KBr(100)/NaI(110) heterostructure by ML-r²SCAN+rVV10 with HSE06 band edges → valence offset (film less substrate) -1.00 eV
Au3Bi2P3O12 (space group #148) by ML-r²SCAN+U → hole mass 6.0 m_e
SrSMnNbO6 (space group #7) by ML-r²SCAN+U (remark: without LO-TO splitting) → top optical phonon 965 cm⁻¹
ZnCaRb2F6 (space group #36), calculated at 300 K by ML-r2SCAN → isotopically pure lattice thermal conductivity 1.15 W/(m K)
Sn6CuCa21Te28 (space group #148) by ML-r2SCAN → bulk modulus 37.7 GPa
vanadium pentoxide (space group #12), substitutional F on the O site (F_O) by ML-HSE06 (remark: further charges may be stable) → transition level above valence band (+1/0) 2.30 eV
AgLa2P2O (space group #12), neutral P vacancy defect (VP), under phosphorus-rich conditions by ML-r2SCAN → defect formation energy 1.48 eV
RhSi(100) on BaSnO3(110) by ML-r²SCAN+rVV10 (remark: this method failed a lab check) → work of separation 1.72 J/m²